Properties predicted by machine learning (not calculations):

Task: estimate the ML-r2SCAN+rVV10 result for Re (0001)/NaCl (001) (rock salt type) (remark: this method failed a lab check).
Answer: interfacial work of separation 0.44 J/m2

Task: estimate the ML-r2SCAN+rVV10 result for CuZn (110)/ZrSiO4 (101) (zircon type) (remark: this method failed a lab check).
Answer: interfacial work of separation 1.08 J/m2